Rough figures, taken from calculations and perturbed at random

Q: What does approximate r²SCAN give for vacancy-assisted diffusion of substitutional C on O sites in Al5Y3O12 [#230] (garnet, charge state 0)?
A: The E_m (3D) is 3.47 eV.